orthorhombic FeBr$_{2}$F in Imm2, No. 44 by ML-r2SCAN+U+rVV10 → hole effective mass m$_{h}$* 1.39 mₑ
non-crystalline GeO$_{2}$-MgO (28 mol% MgO, balance GeO$_{2}$) by an ML model of a learned potential → density 3.43 g/cm³
monoclinic CaLa$_{2}$Pb$_{2}$Ti$_{2}$O$_{12}$ in C2, No. 5 by ML-r2SCAN+U → m$_{e}$* 0.65 mₑ
Sr3Mn on amorphous Al2O3 by ML-r2SCAN (remark: a learned potential made the glass) → work of adhesion W$_{ad}$ for rigid separation 2.54 J m⁻²
a-Ga$_{0.6}$Tb$_{0.4}$O$_{1.5}$ gate dielectric on Si by ML-r2SCAN with hybrid band edges (remark: a learned potential made the glass; this method failed a lab check; 4f levels left out) → conduction band discontinuity (Ga$_{0.6}$Tb$_{0.4}$O$_{1.5}$ relative to Si) 0.48 eV
RuTa on amorphous ZrO2 with 2 O/nm² between them by ML-r2SCAN (remark: a learned potential made the glass) → work of adhesion W$_{ad}$ for rigid separation 3.58 J m⁻²
monoclinic NaAsS$_{2}$ (1 1 0) in P2$_{1}$/c, No. 14 by ML-r2SCAN → E$_{surf}$ 0.22 J m⁻²
KNiBr3 in P31m, at 300 K by ML-r2SCAN+U+rVV10 → lattice thermal conductivity κ$_{l}$ in the absence of isotopic disorder 0.93 W/mK
Fd$\bar{3}$m Ge(100)/P$\bar{4}$m2 AlGaAs$_{2}$(100) [zincblende (110)] junction, coincidence cell 3 by ML-r2SCAN+rVV10 (remark: this method failed a lab check) → work of interfacial separation 1.47 J m⁻²
non-crystalline S$_{57}$As$_{22}$Te$_{21}$ by ML-r2SCAN+D3 (remark: a learned potential made the glass) → formation energy 0.01 eV/atom
orthorhombic SrGd$_{2}$O$_{4}$ in Pnma, No. 62 by ML-r2SCAN (remark: without LO-TO splitting) → highest optical phonon frequency at Γ 600 cm-1
hexagonal Sc$_{3}$Ni$_{7}$B$_{2}$ in P6$_{3}$/mmc, No. 194 by ML-r2SCAN → K$_{0}$ 173 GPa
rhombohedral Ta$_{2}$Nb$_{3}$ZnPtS$_{12}$ in R$\bar{3}$m, No. 166 by ML-r2SCAN → K$_{0}$ 56 GPa
ZnSe/In0.125Al0.625Ga0.25As0.4375Sb0.5625 on Al0.5625Ga0.4375As0.25Sb0.75(001) by ML-HSE06 + SOC (remark: this method failed a lab check) → valence band offset of ZnSe with respect to In$_{0.125}$Al$_{0.625}$Ga$_{0.25}$As$_{0.4375}$Sb$_{0.5625}$ -0.84 eV
LiInMo3O8 in P3m1, Sb on Mo's site by ML-r2SCAN with HSE06 band edges (remark: further charges may be stable) → (+/0) thermodynamic transition level above the valence band edge 1.00 eV
CeSc18Al3Ga10 in Pbcm by ML-PBEsol → K$_{0}$ 79 GPa